Surrogate-model predictions

At the surrogate r²SCAN+rVV10 level, Fd-3m ZrMo2(100) on Fm-3m LaSb(100) shows a work of separation of 2.18 J/m².
At the surrogate r²SCAN+rVV10 level, the cubic LaPt₂ (110)/monoclinic Y₂MoO₆ (010) interface (remark: this method failed a lab check: work of separation) shows a work of separation of 2.06 J/m².
According to surrogate r²SCAN+rVV10, R-3m PtCoO2(01-12) on Pm-3m KMgH3(110) (remark: this method failed a lab check: work of separation) has a work of separation of 1.56 J/m².
According to surrogate r²SCAN+rVV10, the hexagonal Co (10-10)/orthorhombic GaO₂H (100) interface (remark: this method failed a lab check: work of separation) has a work of separation of 0.77 J/m².